1. Bi<sub>4</sub>CdO<sub>9</sub> (P2/c): ML-DFT-r2SCAN high-frequency dielectric constant ε<sub>∞</sub> (r2SCAN) 5.92
2. a-W–Mo–B (54 at.% W, 7 at.% Mo and 39 at.% B): ML-DFT-r2SCAN (remark: a learned potential made the glass; the modulus is about 15% above a fully relaxed glass's) tensile modulus 301 GPa
3. GaPO4 (I-4): ML-DFT-r2SCAN static relative permittivity 4.51
4. ScAg<sub>2</sub>Ga<sub>2</sub> (P4/nmm): ML-PBEsol+SOC electrical resistivity at 300 K 25.5 μΩ·cm
5. Pm-3m LaB6(111) on Pnma NiSi(001): ML-r²SCAN+rVV10 (remark: this method failed a lab check) work of separation 2.01 J/m2
6. non-crystalline Si<sub>0.58</sub>La<sub>0.31</sub>Sr<sub>0.11</sub>O<sub>x</sub>: ML-DFT-HSE06 (remark: a learned potential made the glass) predicted bandgap energy with band tails included 5.72 eV
7. interface between W(110) and OsB<sub>2</sub>(110) (ruthenium diboride structure): ML-r²SCAN+rVV10 (remark: this method failed a lab check) work of separation 5.16 J/m2
8. GaCoF<sub>6</sub> (Pmmn), F self-interstitial (F<sub>i</sub>): ML-r²SCAN with HSE06 band edges (remark: further charges may be stable) donor level (0/+) above E<sub>v</sub> 1.36 eV
9. Ag2TbReO6 (Pnma): ML-DFT-HSE06 (remark: 4f levels left out) predicted energy gap 2.31 eV
10. CoMnO2 (P3m1), (11-20) surface: ML-DFT-r2SCAN γ<sub>surf</sub> 1.05 J/m2
11. zinc fluoride (ZnF<sub>2</sub>) (P4<sub>2</sub>/mnm), H interstitial (H<sub>i</sub>): ML-r²SCAN with HSE06 band edges (remark: further charges may be stable) donor level (0/+) above E<sub>v</sub> 5.28 eV
12. amorphous Hf63H37 at 2.065 g/cm³: ML-r²SCAN+rVV10 (remark: a learned potential made the glass) ΔE<sub>f</sub> -0.31 eV per atom